All results below come from a machine-learned surrogate that estimates what the named method would give; none is a calculation or measurement. Some random noise has been added.

Checked the estimated DFT-r2SCAN work of separation after relaxation for Sc(0001) in contact with TaN-terminated TaN(0001) (ε-TaN structure) across an interface containing B impurities at 8.6e14 cm⁻² (remark: not checked against measurements) and got 2.62 J m⁻².
Within estimated r2SCAN+rVV10, the work of adhesion (energy per area to part the interface into relaxed surfaces, leaving the impurity where the energy is lower) for LaAlO$_{3}$(10$\bar{1}$0) (rhombohedral perovskite type) covered first with 8.6e14 atoms/cm² of Cl and then with Rh(001) (remark: this method failed a lab check: a work of adhesion's change between two substrates) comes to 0.5 J m⁻².
This section concerns the Zn(0001)/NbB(111) (CrB type) junction incorporating H at 9.7 atoms per nm² (remark: this method has passed no lab check, and failed one on pairs that react), whose relaxed film-substrate work of separation in estimated r2SCAN+rVV10 is 1.4 J m⁻².
Our estimated DFT-r2SCAN estimate of the relaxed work of separation (impurity left on the energetically preferred surface) for a film of Mo(110) on La$_{2}$SiO$_{5}$($\bar{1}$01) (X1 oxyorthosilicate type) with 3.5e14 atoms/cm² of F at the interface (remark: not checked against measurements) is 0.9 J m⁻².
The relaxed work of separation (impurity left on the energetically preferred surface) obtained with estimated r2SCAN+rVV10 for Sc$_{2}$O$_{3}$(110) (bixbyite type) coated with Bi(0001), with 8.8 atoms/nm² of Cl at the boundary (remark: this method failed a lab check: a work of adhesion's change between two substrates) is 0.6 J m⁻².
Method: estimated r2SCAN+rVV10; property: relaxed adhesion energy (work per area to split the interface, minimized over which surface keeps the impurity); structure: Pb(111) on MoSi$_{2}$(001) (molybdenum disilicide type) with H at an areal density of 12.7 nm^-2 where the two meet (remark: this method has passed no lab check, and failed one on pairs that react); value: 0.5 J m⁻².
